ML-r2SCAN+rVV10 on a learned potential's paths gives In(i) diffusion in Al1 In7 Li9 P29 in F-43m, #216 (ion charge: 3, path: the easiest) a migration barrier of 0.8 eV.